Compound & Symmetry & Functional & Result \\
\hline
CoNi3 & Pbcn & ML-r2SCAN & spectral reflectance R(λ) at 633 nm 69.2 % \\
Sr3PdMnO6 & C2/c & ML-r2SCAN & estimated slope of E$_g$ versus the natural logarithm of volume -0.22 eV \\